Values estimated by a neural network for possibly hypothetical materials (not simulated directly).

When Ag migration by the interstitial mechanism in Cr4Ag3Bi3Mo2O24 (space group C2/m) (charge: 1, path: the easiest) is calculated with ML-HSE06 on a learned potential's paths, the migration barrier is 0.58 eV.

When Bi migration by the interstitial mechanism in Bi2TeO6 (space group P21/c) (charge: 2, path: the easiest) is calculated with ML-r2SCAN on a learned potential's paths, the migration barrier is 0.74 eV.

When O vacancy migration in orthorhombic Mg<sub>2</sub>Zr<sub>6</sub>Pb<sub>3</sub>O<sub>17</sub> (space group Iba2) (ion charge: -2, path: the easiest) is calculated with ML-r2SCAN on a learned potential's paths, the migration barrier is 0.75 eV.

When Sr<sub>i</sub> diffusion in cubic strontium oxide (space group Fm-3m) (ion charge: 2, path: the easiest) is calculated with ML-r2SCAN on a learned potential's paths, the migration barrier is 0.58 eV.

When Ca vacancy migration in orthorhombic Ca<sub>3</sub>HgSe<sub>4</sub> (space group Pmm2) (ion charge: 2, path: the easiest) is calculated with ML-r2SCAN+rVV10 on a learned potential's paths, the migration barrier is 0.74 eV.

We ran ML-r2SCAN on a learned potential's paths on Zn vacancy migration in tetragonal Ca<sub>3</sub>Ag<sub>2</sub>Zn (space group P4/mmm) (path: the easiest) and found that its migration barrier is 0.86 eV.

When O vacancy migration in monoclinic Be<sub>3</sub>Fe<sub>2</sub>Co<sub>2</sub>Ru<sub>3</sub>O<sub>18</sub> (space group P2/c) (ion charge: -2, path: the easiest) is calculated with ML-r2SCAN on a learned potential's paths, the migration barrier is 1.14 eV.

We ran ML-HSE06 on a learned potential's paths on Cd migration by the vacancy mechanism in Cd(VS)2(PS4)2 (space group Fdd2) (charge: 2, path: the easiest) and found that its migration barrier is 1.34 eV.

We ran ML-r2SCAN on a learned potential's paths on Ge<sub>i</sub> diffusion in cubic InGe<sub>14</sub>Sb (space group F-43m) (path: the easiest) and found that its migration barrier is 0.43 eV.

We ran ML-r2SCAN on a learned potential's paths on N vacancy migration in cubic AlFe<sub>7</sub>N<sub>8</sub> (space group Fm-3m) (path: the easiest) and found that its migration barrier is 1.79 eV.

When Pd vacancy migration in hexagonal palladium (space group P6<sub>3</sub>/mmc) (path: the easiest) is calculated with ML-r2SCAN+rVV10 on a learned potential's paths, the migration barrier is 0.88 eV.

We ran ML-r2SCAN+rVV10 on a learned potential's paths on Ag vacancy migration in tetragonal AgGa<sub>3</sub>As<sub>2</sub>Te<sub>2</sub> (space group P-4m2) (ion charge: 1, path: the easiest) and found that its migration barrier is 0.54 eV.